## LiNb2O4N (space group C2/m)
ML-r2SCAN shifted to the HSE06 gap results
birefringence at 589 nm: 0.26

## Li3AgS (space group Cmcm)
ML-DFT (r2SCAN) results
E: 52 GPa